Machine-learning estimates, not calculations

Ru(0001) on ReO3(110) (rhenium trioxide structure) by ML-predicted r2SCAN+rVV10 (remark: this method has passed no lab check, and failed one on pairs that react) -> interfacial work of separation 1.3 J/m²
cubic YZn (110) covered by tetragonal Mo3B2 (201) by ML-predicted r2SCAN+rVV10 -> interfacial work of separation 3.62 J/m²